Estimates for ideal, clean interfaces

Mo3Si(100) (Pm-3n) covered by ZrSi(001) (Cmcm); estimated r²SCAN+rVV10; ideal work of separation: 4.22 J m-2